Estimates from a network trained on simulations for possibly hypothetical materials:

We ran ML-HSE06 with spin–orbit coupling on Al₀.₂₅Ga₀.₇₅As₀.₈₁₂₅P₀.₁₈₇₅/AlAs, (001) orientation, at the in-plane lattice constant of GaP (remark: this method failed a lab check) and found that its valence band discontinuity ΔE_v (positive if higher in Al₀.₂₅Ga₀.₇₅As₀.₈₁₂₅P₀.₁₈₇₅) is 0.36 eV.